Output of a DFT surrogate (not simulated directly)

In(001)/monolayer α-In$_2$Se$_3$ (octahedral In down); ML-r2SCAN+rVV10; unrelaxed W$_{sep}$: 0.51 J m-2
amorphous Hf0.8P0.2O1.8N0.2 on 4H-SiC; ML-r2SCAN with hybrid band edges (remark: a learned potential made the glass; this method failed a lab check); conduction band offset (Hf$_{0.8}$P$_{0.2}$O$_{1.8}$N$_{0.2}$ relative to 4H-SiC): 1.23 eV
amorphous silicon scandium magnesium oxide (Si$_{0.43}$Sc$_{0.43}$Mg$_{0.14}$O$_{1.645}$); an ML model of a learned potential; ρ$_{mass}$: 3.03 g/cm³
Ba4RhPt [P21/c]; ML-DFT (r2SCAN); estimated VBM–CBM gap: 0.00 eV
In0.75Al0.25As0.875Sb0.125/Hg0.25Mg0.75Se on InAs(001); ML-HSE06+SOC (remark: this method failed a lab check); valence band offset (In$_{0.75}$Al$_{0.25}$As$_{0.875}$Sb$_{0.125}$ relative to Hg$_{0.25}$Mg$_{0.75}$Se): 1.13 eV
tetragonal MgCdGe$_2$Sb$_4$ [I-4, #82], at a temperature of 300 K; ML-r2SCAN+rVV10; k$_L$ (no isotope scattering): 5.9 W/m-K
monoclinic MnRhS$_4$ [P2$_1$/c, #14]; ML-hybrid DFT (HSE06); estimated VBM–CBM gap: 0.68 eV
cubic VO$_4$ [P-43n, #218], (311) surface plane; ML-r2SCAN+rVV10; surface energy per unit area: 0.22 J m-2